Properties predicted by machine learning for possibly hypothetical materials (not calculations).

Fm-3m Ca(100) on Fm-3m Rb2S(111), fit 2
functional: ML-r2SCAN+rVV10
remark: this method failed a lab check
work of separation: 0.2 J m-2

glassy Mn13C71N16 (at.%, 2.652 g/cm3)
functional: ML-r2SCAN+rVV10
remark: a learned potential made the glass
formation energy relative to the pure elements: 0.3 eV per atom

monoclinic Ag2 Ca1 Sr4 in P21/m, monoclinic
functional: ML-r2SCAN
estimated band-gap energy: 0.0 eV

monoclinic Al1 F1 Zr1 in Cc, monoclinic
functional: ML-r2SCAN
E_f: -1.7 eV per atom

tetragonal Ag1 Sc1 Te2 in I-42d, tetragonal, interstitial Ag diffusion, ion charge: 1, path: the easiest
functional: ML-HSE06 on a learned potential's paths
barrier height for migration: 0.1 eV

Al0.125Ga0.875As0.625P0.375/GaP0.5Sb0.5 on InP(001)
functional: ML-HSE06 with spin–orbit coupling
remark: this method failed a lab check
valence band discontinuity ΔEv (positive if higher in Al0.125Ga0.875As0.625P0.375): -0.2 eV

Ba6ScGa(BO3)6 in R-3
functional: ML-HSE06
ε∞: 3.2

Zn2MnO4 in P4322, (110) surface, from the bulk band edges
functional: ML-r2SCAN
valence band maximum below the vacuum level: 6.2 eV

glassy Si0.77Ti0.23O1.11N0.6
functional: ML-HSE06
remark: a learned potential made the glass
estimated Eg including tail states: 3.0 eV

orthorhombic Bi1 Br2 F1 in Pnma, orthorhombic
functional: ML-HSE06+D3
estimated band-gap energy: 3.8 eV

apatite-type strontium chlorovanadate
functional: ML-HSE06
ε∞: 3.1

SrGeO3/LaAl0.5Sc0.5O3 heterojunction on SrTiO3(001)
functional: an ML model of a dielectric-dependent hybrid with spin–orbit coupling
remark: this method failed a lab check
conduction band discontinuity ΔEc (positive if higher in LaAl0.5Sc0.5O3): 3.9 eV

Sn(101)/single-layer PdS2 contact
functional: ML-r2SCAN+rVV10 with HSE06 band edges
remark: this method failed a lab check
electron Schottky barrier: 0.5 eV

CsBa4Sr3Bi3Se3 in P21/m, (101) surface
functional: ML-r2SCAN+rVV10
valence band maximum below the vacuum level: 2.8 eV

monoclinic Ge1 K4 Se4 in C2/c, monoclinic
functional: ML-HSE06
estimated band-gap energy: 2.8 eV

orthorhombic potassium triborate in P212121, orthorhombic
functional: ML-r2SCAN
ε∞ (r2SCAN): 2.3